Estimates, from a fitted model

For each compound: ML-estimated volume per atom [Å³ per atom]; ML-estimated formation enthalpy [eV/at.]; ML-estimated thermal conductivity [W/(m K)]; ML-estimated bulk modulus [GPa]
Sc2GaB1.95Sn0.05Rh5 | 13.17 -0.91 17 220
SmH6C3O9 | 10.35 -1.53 1.7 31
CsInSiS4 | 28.4 -1.09 1.0 20
Al2V3H12N3O12 | 9.48 -1.53 2.2 47
lithium zinc fluoride (Li2ZnF4) | 10.38 -2.98 2.9 62
CrSeCl4 | 25.1 -0.94 1.3 15
BCu3Er | 13.35 -0.28 28 130